- amorphous Ge32Ga6Se62: ML-DFT-r2SCAN (remark: a learned potential made the glass) static dielectric constant 11.0
- Hg2Ge2AsP3 (C2), interstitial H: an ML model of the study of a defect (r²SCAN, against HSE06's band edges) (remark: further charges may be stable) defect formation energy (DFE) with E_F at the center of the band gap, under defect-favoring growth conditions 1.01 eV
- Lu₂Ta₂Si₂C₃N₁₂ (#191): ML-DFT-r2SCAN estimated VBM–CBM gap 1.52 eV
- gallium borate (#155): ML-r²SCAN+rVV10 G 105 GPa
- TlInGe₄Se₆S₄ (#82): ML-r²SCAN+rVV10 compression modulus 19.5 GPa
- film of HfIr₃ on diamond(110): ML-r²SCAN with HSE06 band edges (remark: this method failed a lab check) n-type Schottky barrier 4.30 eV
- a-Ta₂O₅/GaAs heterojunction: ML-r²SCAN with hybrid band edges (remark: a learned potential made the glass; this method failed a lab check) conduction band offset E_c(Ta₂O₅) − E_c(GaAs) 1.13 eV
- CaMnHf2Se6 (Fdd2): ML-DFT-r2SCAN compression modulus 47.5 GPa